Values estimated by a neural network for known or invented materials.

Crystal, Space group, Case, Method, Remark, Result
KRbCaLu4O8, P2_1/m, -, ML-HSE06, -, predicted bandgap 5.2 eV
Fe5Ni6Ge, P2221, -, ML-r²SCAN, -, bulk modulus 191 GPa
AlSb0.5625As0.4375–Ga0.375In0.625As heterointerface on a (001) InP substrate, -, -, ML-HSE06 with spin–orbit coupling, this method failed a lab check, valence band offset Ev(AlAs0.4375Sb0.5625) − Ev(In0.625Ga0.375As) 0.0 eV
K3AlTe3, P2_1/c, -, ML-r²SCAN, -, predicted bandgap 2.7 eV
Rb6BrCl5, C2/m, -, ML-r2SCAN+rVV10, -, CBM effective mass 0.4 m₀
Ag2SeS, R-3m, -, ML-r2SCAN+rVV10, -, formation energy per atom 0.0 eV/atom
Li3TaO4, I-43m, for T = 300 K, ML-r²SCAN, -, isotopically pure κph 4 W m⁻¹ K⁻¹
Mg4B6O13, I-43m, -, ML-r²SCAN, -, static dielectric constant 6.4
monolayer SnS2 on ZrSiS, -, -, ML-r2SCAN+rVV10 with HSE06 band edges, this method failed a lab check, Schottky barrier height for electrons 0.3 eV
SiTeO5(01-14) slab, P-3c1, -, ML-r2SCAN+rVV10, -, valence band maximum below the vacuum level 7.8 eV
Ga2Se3, Cc, Mg on Ga's site, ML-r2SCAN with HSE06 band edges, further charges may be stable, (0/1-) defect level above the top of the valence band 0.5 eV
Li2Ta3Se6(0001) slab, R32, -, ML-r²SCAN, -, surface energy 0.3 J/m^2